## monoclinic Ca3MgGe2O8(111) (space group #14)
ML-r²SCAN results
surface energy σ: 1.16 J/m²

## KTcO4 (space group I41/a), (110) surface
ML-r²SCAN results
surface energy σ: 0.22 J/m²

## cubic AlPdSn(211) (space group #216)
ML-r²SCAN results
surface energy σ: 1.13 J/m²

## interface of Al0.875Ga0.125As0.3125P0.6875 with GaAs0.9375Sb0.0625 (substrate: InP(001))
ML-HSE06 + SOC results
remark: this method failed a lab check
valence band offset Ev(Al0.875Ga0.125As0.3125P0.6875) − Ev(GaAs0.9375Sb0.0625): -0.68 eV

## orthorhombic Y2GaSbO7 (space group #74)
ML-r²SCAN results
electronic contribution to the dielectric constant: 3.99

## orthorhombic CaZr2ZnIn2 (space group #63)
ML-r²SCAN results
plasma frequency: 2.61 eV

## amorphous Al0.7Sn0.3O1.2N0.3 on Ge
ML-r2SCAN with hybrid band edges results
remark: a learned potential made the glass; this method failed a lab check
electron injection barrier: 0.82 eV

## a-Si21.5Zr7.8B4.8O65.9
ML-r2SCAN+rVV10 results
remark: a learned potential made the glass
Young's modulus: 62 GPa

## interface of Ge0.875Sn0.125 with Si0.875Ge0.125 (substrate: Si0.875Sn0.125(001))
ML-HSE06 + SOC results
remark: this method failed a lab check
conduction band offset Ec(Si0.875Ge0.125) − Ec(Ge0.875Sn0.125): -0.48 eV

## monoclinic Cs4K3CaAsTe3 (space group #12)
ML-HSE06+D3 results
predicted band-gap energy: 1.97 eV

## tetragonal La3Th2In10Ga5Si5 (space group #107)
ML-r²SCAN results
B0: 66 GPa

## a-GeTeS (atomic ratio Ge:Te:S = 13:34:53)
ML-r2SCAN+rVV10 results
remark: a learned potential made the glass
mass density: 3.85 g/cm3

## Pd(111) contact to monolayer SnSe
ML-r2SCAN+rVV10 results
unrelaxed interfacial cleavage energy: 1.95 J/m²

## Ba2ZnF6 (space group I4/mmm), (103) surface, from the bulk band edges
ML-r2SCAN+U results
ionization energy: 7.45 eV

## Ta on an AlN(10-10) substrate
ML-r2SCAN with HSE06 band edges results
remark: this method failed a lab check
n-SBH: 2.49 eV

## trigonal MnF2 (space group #164), interstitial fluorine (F_i) diffusion, ion charge: -1, path: the easiest
ML-HSE06 on a learned potential's paths results
migration barrier Em: 0.19 eV

## interface of In0.5Ga0.5Sb with Cd0.8125Mg0.1875Te (substrate: MgTe(001))
ML-HSE06 + SOC results
remark: this method failed a lab check
valence band offset Ev(In0.5Ga0.5Sb) − Ev(Cd0.8125Mg0.1875Te): 0.84 eV

## cubic Cs3NbS4 (space group #225)
ML-r2SCAN+rVV10 results
shear modulus G: 6.7 GPa

## orthorhombic Ti13Ge2O30 (space group #47)
ML-r²SCAN results
predicted band-gap energy: 1.98 eV

## WO3(−101)/Pb(111) interface
ML-r2SCAN+rVV10 with HSE06 band edges results
n-SBH: 0.08 eV

## TiAl(101) on Pd2Si(0001) (Fe2P structure)
ML-r2SCAN+rVV10 results
remark: this method failed a lab check
reversible work per unit area to separate the interface into two free surfaces: 3.26 J/m²

## tetragonal TiAl14Ga2W7 (space group #82)
ML-r²SCAN results
bulk resistivity at room temperature: 63 μΩ·cm

## interface of LaSc0.75In0.25O3 with SrTi0.75Ge0.25O3 (substrate: KNbO3(001))
an ML model of a dielectric-dependent hybrid + SOC results
remark: this method failed a lab check
valence band offset Ev(LaSc0.75In0.25O3) − Ev(SrTi0.75Ge0.25O3): -0.23 eV

## monoclinic C15H12N2O2 (space group #9)
ML-r2SCAN+rVV10 results
shear modulus G: 5.5 GPa